Rough figures, taken from calculations and perturbed at random

approximate HSE gives Al on Hf's site next to La on Hf's site in HfO2 (Pca21) (remark: the host may rearrange around Al_Hf–La_Hf(+1); the host may rearrange around Al_Hf–La_Hf(0)) a (+1/0) thermodynamic transition level above the valence band edge of 0.82 eV.
approximate HSE predicts that the In–H complex (In_Ga–H_i) in beta-Ga2O3 (C2/m) (remark: at or just beyond a band edge in HSE06) has a (+1/-1) thermodynamic transition level above the valence band edge of 4.03 eV.
approximate HSE gives the Au–Si complex (Au_Si–Si_i) in diamond cubic Si (Fd-3m) (remark: Au_Si–Si_i(+1) has rearranged away from the named sites) a (+1/-1) thermodynamic transition level above the valence band edge of 1.14 eV.
approximate HSE predicts that the La–O complex (La_Al–O_i) in alpha-Al2O3 has a (0/-2) thermodynamic transition level above the valence band edge of 4.39 eV.